Machine-learning estimates (not simulated directly)

| Crystal | Method | Remark | Work of separation W_sep [J/m²] |
|---|---|---|---|
| Fddd Sc2S3(001) on R-3m Ba2NF(10-14) | ML-r²SCAN+rVV10 | this method failed a lab check | 1.37 |
| P63/mmc NiSb(0001) on Fm-3m CaF2(111), fit 2 | ML-r²SCAN+rVV10 | this method failed a lab check | 0.58 |
| neodymium monoselenide (100)/Zn₂PN₃(100) junction | ML-r²SCAN+rVV10 | this method failed a lab check | 1.19 |
| P-43m Cu3TaS4(100) on P3121 GeO2(10-10) | ML-r²SCAN+rVV10 | this method failed a lab check | 0.94 |
| VRh₃(100)/copper gallium diselenide (101) junction | ML-r²SCAN+rVV10 | this method failed a lab check | 2.49 |
| Ti₂GaN(101̄0)/cadmium telluride (110) junction | ML-r²SCAN+rVV10 | this method failed a lab check | 0.70 |
| PrPt₂(100)/potassium auride oxide (110) junction | ML-r²SCAN+rVV10 | this method failed a lab check | 1.60 |
| nickel monoboride (010)/calcium fluoride (111) junction | ML-r²SCAN+rVV10 | this method failed a lab check | 0.47 |
| sodium pentasulfide (110)/titanium dioxide (110) (P4₂/mnm) junction | ML-r²SCAN+rVV10 | this method failed a lab check | 0.47 |
| lanthanum oxyorthosilicate (010)/magnesium bromide (0001) junction | ML-r²SCAN+rVV10 | this method failed a lab check | 0.28 |
| InGaSb₂(001) [zincblende (100)]/Mo₃Ga(100) junction | ML-r²SCAN+rVV10 | this method failed a lab check | 2.62 |
| InGaSb₂(100) [zincblende (110)]/potassium sulfide (110) junction | ML-r²SCAN+rVV10 | this method failed a lab check | 0.60 |
| P6/mmm AlB2(10-11) on I-42d CuInSe2(101) | ML-r²SCAN+rVV10 | this method failed a lab check | 0.97 |
| I4/mcm Ta2Ni(110) on F-43m ZnS(110) | ML-r²SCAN+rVV10 | this method failed a lab check | 2.75 |
| bismuth oxyfluoride (001)/tin sesquisulfide (001) junction | ML-r²SCAN+rVV10 | this method failed a lab check | 0.27 |
| Fm-3m Li2Te(111) on I4/mmm Cs2HgO2(001) | ML-r²SCAN+rVV10 | this method failed a lab check | 0.47 |
| iron(110)/MnIr(112) junction | ML-r²SCAN+rVV10 | this method failed a lab check | 4.67 |
| Sb₂Te(0001)/germanium(111) junction | ML-r²SCAN+rVV10 | this method failed a lab check | 0.94 |
| PtCoO₂(0001)/cadmium chloride (0001) junction | ML-r²SCAN+rVV10 | this method failed a lab check | 1.19 |
| strontium telluride (100)/copper gallium sulfide (110) junction | ML-r²SCAN+rVV10 | this method failed a lab check | 0.40 |
| P63mc ZnS(10-10) [4H polytype] on Pm-3m SrSnO3(100) | ML-r²SCAN+rVV10 | this method failed a lab check | 1.01 |
| NdCd(100)/ruthenium ditelluride (100) junction | ML-r²SCAN+rVV10 | this method failed a lab check | 2.49 |
| bismuth oxyiodide (001)/zinc selenide (110) junction | ML-r²SCAN+rVV10 | this method failed a lab check | 0.21 |
| Fm-3m NiSi2(111) on P4mm BaTiO3(210) | ML-r²SCAN+rVV10 | this method failed a lab check | 1.49 |